Neither calculated nor measured, every value below is a machine-learned model's estimate of what the named method would find. Some random noise has been added.

Checked the surrogate hybrid DFT (HSE06) pair binding energy (neutral charge states, negative if unbound) for a complex of the Si-on-Se substitution and the Nb_Mo substitutional defect at nearest-neighbour separation in 1L-MoSe₂ and got 0.4 eV.
Q: What is the surrogate DFT (r2SCAN) segregation energy (energy change on moving the dopant from inside the semiconductor to its most stable interface site) for an interface between Mo₈P₅ and Ge(001) containing In occupying one Ge site (remark: an idealized interface)? A: -0.91 eV.
We consider interstitial Ag at the interface that SiGe(001) forms with Tm (hcp) (remark: an idealized interface), for which the surrogate DFT (r2SCAN) interface segregation energy (lowest-energy interface site minus semiconductor bulk site) is -2.6 eV.
Here the binding energy of the complex (positive = bound) for neutral pair from neutral constituents for a defect pair of a zirconium vacancy and the platinum interstitial (V_Zr–Pt_i) in HfZrO4 (HZO) (Pc, chemically ordered alloy) is given by surrogate hybrid DFT (HSE06) as 10.52 eV.
What does surrogate r²SCAN+rVV10 give for the relaxed film-substrate work of separation of Ru(0001) on MgGa₂O₄(001) (spinel structure) with H at 1/4 monolayer coverage between them (remark: this method failed a lab check: a work of adhesion's change between two substrates)? 0.9 J m-2.
